However they are worded, all statements below give machine-learned estimates of the named method's results, not calculations or measurements. Some random noise has been added.

With the ML-predicted HSE functional, the binding energy Eb (isolated defects minus complex) for neutral defects for a H-on-O substitution adjacent to W in an interstitial position in rutile titanium dioxide works out to 1.9 eV.
Checked the ML-predicted HSE binding energy of the complex (positive means attraction) for neutral defects for Cr on Ge's site next to Te on Ge's site in diamond-cubic Ge (Fd-3m) and got 2.06 eV.
In this work, the solute segregation energy (energy with the dopant at its preferred interface site less that with it in the semiconductor) for substitutional N on the Si site at the Si(100) face beneath a layer of Si0.9Ge0.1O2 (remark: an idealized interface; a learned potential made the glass) at the ML-predicted r²SCAN level is -1.8 eV.
Property: segregation energy (negative when the best interface site is more stable than a site inside the semiconductor); system: one Se atom in place of a host Ge atom placed at the V (bcc)-on-Ge(110) interface (remark: an idealized interface); ML-predicted r²SCAN value: about -3.0 eV.
Note on the PdGe/Si(111) interface with Zr at an interstitial site (remark: an idealized interface): best-site segregation energy (interface minus semiconductor interior) with ML-predicted r²SCAN is about -1.7 eV.
The binding energy (neutral pair from neutral constituents, > 0 is attractive) for Mn on Ge's site next to interstitial Cl in diamond-cubic Ge (Fd-3m), according to ML-predicted HSE, is 0.8 eV.
For the Hf_i defect at the buried interface of NiGe-covered Si(100) (remark: an idealized interface), the ML-predicted r²SCAN best-site segregation energy (interface minus semiconductor interior) is about -2.4 eV.
Based on ML-predicted r²SCAN, the interface segregation energy (lowest-energy interface site minus semiconductor bulk site) for one S atom in an interstitial position at the junction of PtGe and Si(100) (remark: an idealized interface) is estimated at -3.5 eV.
For K(110) on Hf-terminated HfB2(0001) with 10.9 H atoms per square nanometre trapped beneath the film (remark: this method has passed no lab check, and failed one on pairs that react), the relaxed interfacial work of separation expected from ML-predicted r2SCAN+rVV10 is 0.6 J/m^2.
[ML-predicted HSE] The E_b (positive if bound) for neutral pair from neutral constituents for the C_O–B_i pair in zinc oxide (ZnO) is 4.2 eV.
At the ML-predicted HSE level, the cumulative binding energy for the vacancy-centred ZnSiV cluster in Ge (remark: all defects neutral) is about 1.08 eV.
This section concerns the Ir(111)/ZnAl2O4(001) boundary decorated with 0.57 ML of S (remark: not checked against measurements), whose work of adhesion (energy per area to part the interface into relaxed surfaces, leaving the impurity where the energy is lower) in ML-predicted r²SCAN is 0.2 J/m^2.
The table lists the ML-predicted HSE pairing energy (neutral defects, energy cost of separating the pair) for a defect pair of an Y dopant on a Mo site and a P dopant on a Mo site in 2H-molybdenum disulphide (P63/mmc) as about 0.8 eV.
Going by ML-predicted r²SCAN, the dopant segregation energy (best interface site relative to the semiconductor interior, negative if the interface is preferred) for Te substituting for Si at the interface of Si(100) with an overlayer of HfGe2 (remark: an idealized interface) should be about -1.7 eV.
According to ML-predicted r²SCAN, the relaxed separation work (lower of the values for leaving the impurity on the film or on the substrate) for baddeleyite-type HfO2(111) coated with Pd(111), with B at a dose of 7.2e14 cm^-2 at the boundary (remark: not checked against measurements) equals 0.7 J/m^2.
With exchange and correlation described by ML-predicted r2SCAN+rVV10, the relaxed work of separation (cost per unit area of detaching the film, with the impurity on the more favourable face) for the Mo(110)/V-terminated SrVO3(001) stack with 10.3 atoms of B per square nanometre between the layers (remark: this method has passed no lab check, and failed one on pairs that react) is 2.0 J/m^2.
The ML-predicted r²SCAN value of the separation energy per unit area (after relaxation, impurity kept on the side that minimizes the energy) for Al(001) deposited over N at an areal density of 9.2 nm^-2 on HfSi2(111) (remark: not checked against measurements) is about 1.0 J/m^2.
